Formula, Space group, System, Method, Remark, Result
"KNbO₃/La₀.₅Y₀.₅Al₀.₇₅Sc₀.₂₅O₃ interface, pseudomorphic on KTa₀.₇₅Nb₀.₂₅O₃(001)", -, -, an ML model of a dielectric-dependent hybrid+SOC, this method failed a lab check, electron barrier from the first layer into the second 3.57 eV
IrAu3Ge4, P21/m, (101) surface, ML-DFT-r2SCAN, -, work function 4.76 eV
Be₇ReTe₁₆F₄₈, "P-1, No. 2", -, ML-DFT-HSE06, -, predicted band gap 1.09 eV
AlHgCuTe₃, "C222₁, No. 20", Hᵢ, "an ML model of the study of a defect (r2SCAN+rVV10, against HSE06's band edges)", further charges may be stable, "defect's formation energy in mid-gap, under the growth that favours it 1.69 eV"
Lu2NiO4, P42/ncm, (100) surface, ML-DFT-r2SCAN, -, adsorption energy of H2O by r2SCAN -1.23 eV
TiN(001) in contact with Si₃N₄(10−10) (α-silicon nitride type), -, -, ML-r2SCAN+rVV10 with HSE06 band edges, -, electron barrier 3.55 eV
CrMgF₅ (010), "C2/c, No. 15", from the bulk band edges, ML-r2SCAN+U, -, ionization energy 7.91 eV
Hf₂SnBaS₆, "Pmn2₁, No. 31", -, ML-HSEsol, without LO-TO splitting, top optical phonon 390 cm-1
ZrTiGeO₆, "Fdd2, No. 43", -, ML-DFT-r2SCAN, -, energy of formation -2.93 eV/atom
Sn₂Te₂Rh₃, "P3m1, No. 156", -, ML-DFT-r2SCAN, -, energy of formation -0.40 eV/atom
a-(Al₀.₆₁Sc₀.₂₃In₀.₁₆)₂O₃, -, -, ML-DFT-r2SCAN, a learned potential made the glass, static dielectric constant 12.0
amorphous barium bismuth lanthanum oxide (Ba₀.₄₅Bi₀.₃La₀.₂₅O₁.₂₇₅), -, -, ML-r2SCAN+rVV10, a learned potential made the glass, Young's modulus 40.1 GPa
hexagonal Zr₅Ge₃(10-10)/orthorhombic FeP₂(010) contact, -, -, ML-r2SCAN+rVV10 with HSE06 band edges, this method failed a lab check, electron barrier 0.35 eV
ScInO₃, "P-1, No. 2", -, ML-DFT-r2SCAN, -, electronic permittivity 4.23
α-Cr, -, dilute P impurity, ML-DFT-r2SCAN, -, heat of solution from its element -0.10 eV
Ti3AlC2 on c-BN(110), -, -, ML-DFT-r2SCAN, -, interface energy 0.92 J/m²